Read every value below as a machine-learned estimate of what the stated method would give, not as a calculation or measurement. Some random noise has been added.

In this work, the total complex binding energy (summed formation energies of the neutral constituents minus that of the neutral cluster) for a cluster of two Al substituted next to a vacancy in diamond-cubic Ge (Fd-3m) at the ML-predicted DFT-HSE06 level is about 1.2 eV.
The ML-predicted DFT-HSE06 number for the complex binding energy (neutral defects, energy released on pairing) of C_Ge-Mn_i in Ge is about 1.7 eV.
The short answer is that the ML-predicted DFT-HSE06 pairing energy (neutral defects, isolated defects minus complex) for a Ge substitutional neighboring a Cl substitutional in silicon is 0.45 eV.
The binding energy Eb (positive if bound) for neutral pair from neutral constituents for Be on Si's site next to interstitial B in diamond cubic Si (Fd-3m), according to ML-predicted DFT-HSE06, is about 3.6 eV.
The predicted pairing energy for neutral defects (positive = bound) for B substituting for Si next to the Li interstitial (B(Si)–Li(i)) in zinc-blende Si0.5Ge0.5 (F-43m, an ordered alloy), using ML-predicted DFT-HSE06, is 1.1 eV.
For a cluster of three Sn substituted next to a vacancy in diamond cubic silicon after capturing an interstitial vanadium atom, we find the ML-predicted DFT-HSE06 interstitial detachment energy (cost of moving the added interstitial far from the cluster, all species neutral) to be 2.1 eV.
For the binding energy (positive if they attract) (between neutral defects) of a hydrogen–molybdenum defect pair (HSi–MoSi) in Si (silicon), ML-predicted DFT-HSE06 yields 2.2 eV.
Question: For a cluster of one Mg and three Ga substituted next to a vacancy in diamond-cubic Ge (Fd-3m) (remark: all defects neutral), what is the total binding energy in ML-predicted DFT-HSE06? Answer: about 3.29 eV.
The ML-predicted DFT-HSE06 result for the complex binding energy for neutral pair from neutral constituents (positive = bound) of the complex formed by Mo on a lattice site and Ti on a lattice site in Ge is 0.7 eV.
ML-predicted DFT-HSE06 predicts the pair binding energy (positive if bound) for neutral pair from neutral constituents for a pair made of Be at the Si position and a Fe interstitial in zincblende SiGe (alloy in an ordered configuration) to be 1.7 eV.
For the (Hf_Ge + Ti_i) complex in α-germanium, ML-predicted DFT-HSE06 gives the binding energy (> 0 is attractive) for neutral defects as 1.6 eV.
When interstitial Mn next to interstitial S in diamond-cubic Ge (Fd-3m) is treated with ML-predicted DFT-HSE06, the binding energy (positive if they attract) (between neutral defects) is 1.78 eV.
